Surrogate-model predictions

Formula & Space group & Case & Functional & Result \\
\hline
monoclinic HfO2 & P21/c & interstitial Mn next to a N_i interstitial & estimated HSE06 & binding energy at E_F = the host's own trapped hole's level -2.62 eV \\
alpha-Al2O3 & R-3c & In atom occupying an Al site next to an extra, interstitial Co atom & ML-predicted HSE06 & fixed-charge binding energy (q = -2) 1.03 eV \\
4H-SiC & - & Cu_i-F_i complex & ML-estimated HSE06 & binding energy (positive if they attract) (between neutral defects) 3.64 eV \\